crystal  space group  case  theory  remark  result
La₄Al₂Zn₅ intermetallic  P6₃/mmc  -  ML-r2SCAN meta-GGA  -  plasma frequency ω_p 2.53 eV
YSc2Ti3O12  P4/mbm  -  ML-r2SCAN meta-GGA  without LO-TO splitting  top zone-centre optical mode 887 cm-1
titanium disilicide (001) [Fddd]/Cu₂CdSiS₄(010) interface  -  -  ML-r2SCAN+rVV10 with HSE06 band edges  this method failed a lab check  n-type SBH 0.85 eV
SrLaAlTiO₆  R3m  temperature: 300  ML-r2SCAN meta-GGA  -  isotopically pure average lattice thermal conductivity at 300 K (r2SCAN, BTE) 4.9 W m⁻¹ K⁻¹
amorphous Al66Si34 oxide  -  -  ML-r2SCAN+rVV10  a learned potential made the glass  Young's modulus E 115 GPa
non-crystalline Te₃₄Ge₂₃Si₂₃Sb₂₀  -  -  ML-r2SCAN meta-GGA  a learned potential made the glass  zero-frequency dielectric constant 22.9
SnBi₃Pd intermetallic  P3̄m1  -  ML-r2SCAN+rVV10  -  estimated electronic band gap 0.00 eV
LiScS2  Pna21  -  ML-r2SCAN meta-GGA  -  shear modulus 16.3 GPa
non-crystalline Ga₀.₅₄In₀.₄₆O₁.₅  -  -  ML-r2SCAN+rVV10  a learned potential made the glass  density ρ 6.07 g/cc
wolframite InNbO₄  -  N substitutional on O  ML-HSE06 hybrid DFT  further charges may be stable  (0/−) acceptor level above the valence band 2.12 eV
HoIn₆Ga₆ intermetallic  Immm  (100)-oriented surface  ML-r2SCAN meta-GGA  -  surface energy 0.49 J/m^2
lanthanum magnesium gold phosphide LaMgAuP₂  P3m1  -  ML-r2SCAN meta-GGA  -  shear modulus 39.7 GPa
Bi  R3̄m  isolated Si solute atom  ML-r2SCAN+rVV10  -  E_sol relative to the pure solute element 1.23 eV
cesium thallium palladium chloride CsTlPdCl₄  Pmmm  -  ML-r2SCAN+rVV10  -  electron band mass 1.07 mₑ
Mn  I-43m  dilute W solute  ML-r2SCAN meta-GGA  -  E_sol relative to the pure solute element 0.30 eV
Y₃Ge₂Si  Cmcm  -  ML-r2SCAN meta-GGA  -  plasma frequency ω_p 3.27 eV
LaBiO2Se  Amm2  -  ML-r2SCAN meta-GGA  -  formation enthalpy -2.27 eV atom⁻¹
amorphous zirconia with a crystalline HfAlTi₂ overlayer, interfacial oxygen 4.5 nm⁻²  -  -  ML-r2SCAN meta-GGA  a learned potential made the glass; this method failed a lab check  Φ_m,eff 3.60 eV
Ac8S8I7Br  P-1  -  ML-HSE06 hybrid DFT  -  estimated electronic band gap 3.69 eV
amorphous Ga43Ge12Se45  -  -  ML-r2SCAN+D3  a learned potential made the glass  ΔE_form -0.46 eV atom⁻¹
zirconium vanadium oxide ZrV₃O₆  R3  neutral O vacancy defect, O-rich  ML-r2SCAN meta-GGA  -  formation energy E_f 6.01 eV
tantalum carbide (100)/single-layer platinum diselenide junction  -  -  ML-r2SCAN+rVV10  -  unrelaxed separation energy per unit area 1.10 J/m^2
barium strontium vanadium oxide Ba₂SrV₂O₈  R3m  -  ML-r2SCAN meta-GGA  -  high-frequency dielectric constant ε_∞ (r2SCAN) 3.64
RbNb2O4  Amm2  -  ML-r2SCAN meta-GGA  -  shear modulus 82 GPa
ZrW3  Fm-3m  -  ML-PBEsol + SOC  -  ρ(300 K) 7.8 uOhm cm
magnesium germanide MgGe₃  C2/m  -  ML-r2SCAN+rVV10  -  bulk modulus K 60 GPa
zinc fluoride (110)/lanthanum gallate (100)  -  -  ML-r2SCAN+rVV10 with HSE06 band edges  -  valence band lineup (ZnF₂ measured from LaGaO₃) -1.41 eV
non-crystalline HfO₂-TiO₂-P₂O₅ (molar ratio 74.2:22.7:3.1)  -  -  ML-r2SCAN with HSE06's shift  a learned potential made the glass; this method failed a lab check  estimated E_g (Tauc) 4.33 eV
dihafnium silicide (101)/lithium sulfide (110) interface, coincidence cell 3  -  -  ML-r2SCAN+rVV10 with HSE06 band edges  this method failed a lab check  n-type SBH 1.15 eV
ruthenium aluminide (110) on top of ε-TaN-structured tantalum nitride (101̄1)  -  -  ML-r2SCAN+rVV10  this method failed a lab check  reversible work per unit area to separate the interface into two free surfaces 3.52 J/m^2
Th₃Cu₂Pt₄ intermetallic  C2/m  (201̄)-oriented surface  ML-r2SCAN meta-GGA  -  work function 3.50 eV
Ac6Zn4O13  Cm  -  ML-HSE06 hybrid DFT  -  estimated electronic band gap 2.64 eV